ML estimates for materials that may not exist:

(100)-oriented Bi2SnS4 surface (Pnma) / ML-r²SCAN+rVV10 / ionization energy: 5.23 eV
(01-12)-oriented Rh2S3 surface (R-3c) / ML-r²SCAN+U / ionization energy: 5.59 eV
(10-1)-oriented Sn3NbCa3NaB6N14 surface (P1) / ML-r²SCAN+rVV10 / ionization energy: 4.28 eV
(101)-oriented ZrSr3Se5 surface (Pnma) / ML-r²SCAN+rVV10 / ionization energy: 4.54 eV
(100)-oriented ReNa2N3 surface (Cmcm) / ML-r²SCAN+rVV10 / ionization energy: 3.58 eV
(100)-oriented HgK2GeO4 surface (Fmm2) / ML-r²SCAN / ionization energy: 5.36 eV
(111)-oriented antifluorite Mg2Si surface / ML-r²SCAN / ionization energy: 3.32 eV
Y3V4O12 (P21), (10-1) surface / ML-r²SCAN / ionization energy: 4.05 eV
CaAt2 (P-3m1), (01-13) surface / ML-r²SCAN+rVV10 / ionization energy: 6.17 eV
(11-20)-oriented TiCaSiF2 surface (P3m1) / ML-r²SCAN / ionization energy: 4.13 eV
Sc2Lu(AsO4)3 (Imma), (112) surface / ML-r²SCAN / ionization energy: 7.17 eV
(10-17)-oriented Ca2PI surface (R-3m) / ML-r²SCAN / ionization energy: 4.39 eV
(131)-oriented ZnCaO2 surface (Cmmm) / ML-r²SCAN / ionization energy: 4.76 eV
(010)-oriented CaH2At2 surface (C2/m) / ML-r²SCAN+rVV10 / ionization energy: 6.18 eV
(111)-oriented AlMgN3 surface (C2/m) / ML-r²SCAN / ionization energy: 4.16 eV
(010)-oriented VGa2FeO6 surface (C2/c) / ML-r²SCAN+U / ionization energy: 5.16 eV
(001)-oriented Ag2VO4H surface (P2_1) / ML-r²SCAN+rVV10 / ionization energy: 6.17 eV
NiMo4S8 (P63mc), (20-23) surface / ML-r²SCAN / ionization energy: 5.21 eV
LaSbO4 (P21/c), (110) surface / ML-r²SCAN / ionization energy: 6.64 eV
(001)-oriented BiLi8O6 surface (P-1) / ML-r²SCAN+rVV10 / ionization energy: 3.89 eV
(110)-oriented Zn4S3Cl2 surface (Cmc2_1) / ML-r²SCAN+rVV10 / ionization energy: 6.92 eV
(001)-oriented TiCa2Se4 surface (P2/c) / ML-r²SCAN+D4 / ionization energy: 5.33 eV
(011)-oriented RuZn2BaO5 surface (Immm) / ML-r²SCAN / ionization energy: 2.57 eV
GdSeAt (Pmmn), (001) surface / ML-r²SCAN+rVV10 / ionization energy: 6.34 eV